Approximate values: calculated results with some random noise added.

This section concerns a crystalline Re gate electrode on a-Al2O3, with 4.5 interfacial O atoms per nm² (remark: a learned potential made the glass), whose ideal work of separation with unrelaxed surfaces in approximate r2SCAN is about 1.45 J/m2.
The approximate HSE06 + SOC prediction for the conduction band step from ZnTe to Hg0.25Cd0.75Se of the ZnTe–HgCdSe (Hg fraction 0.25) heterointerface, (001) orientation, at the in-plane lattice constant of ZnTe is about -1.99 eV.
Within approximate r2SCAN, the 3D migration energy Em (upper bound) for vanadium migration by the interstitial mechanism in HfO2 (Pca21, polar orthorhombic, charge +5) comes to 3.20 eV.
In approximate HSE06, the binding energy of the complex (neutral defects, > 0 is attractive) associated with Hf on Al's site next to Hf on Al's site in rhombohedral LaAlO3 (R-3c) (remark: the host may rearrange around Hf_Al–Hf_Al(0)) is 0.60 eV.
For a substitutional Mg impurity at the Al site next to a substitutional Ca impurity at the Al site (MgAl–CaAl) in alpha-alumina (R-3c, rhombohedral) (remark: the host may rearrange around Ca_Al–Mg_Al(+2)), we find the approximate HSE06 binding energy of the complex (Fermi energy at the valence band edge, > 0 is attractive) to be 0.87 eV.
We report the approximate HSE06 binding energy of the complex (neutral defects, > 0 is attractive) for an In substitutional next to an Al substitutional (InSi–AlSi) in silicon (Si) as 1.24 eV.
As for Ta2Si(211) (I4/mcm) on a Sr2Ru3O10(110) (C2/m) substrate, the work of separation W_sep with approximate r2SCAN+rVV10 comes out at 5.89 J/m2.
Result for a vertical InOBr/WSe2 heterostructure of monolayers, approximate r2SCAN+rVV10 with HSE06 band edges level, conduction band step from WSe2 to InOBr: -0.96 eV.
According to approximate r2SCAN, the E_rel (Ga site, GaN interior, main interface site = 0) for Mn in place of Ga or In at the interface of In0.25Ga0.75N on GaN(0001) (2.85×10¹⁴ per cm²) (remark: a nearly equal site gives another shift) equals about 0.2 eV.
The predicted average segregation energy per defect for the Rh Σ3(112) GB with S (site 1) and Cl (site 3) interstitials, using approximate r2SCAN, is about -1.4 eV.
